Machine-learning estimates, not calculations

formula  space group  system  method  remark  result
monoclinic HfO2  -  F_O-La_Hf pair  ML-HSE06  shallow levels aren't counted  thermodynamic 0/-2 level above the valence band 5.6 eV
SiC  F-43m  substitutional Bi on the C sublattice diffusing with a C vacancy in the 0 charge state, 3C  estimated r2SCAN  -  migration barrier 5.86 eV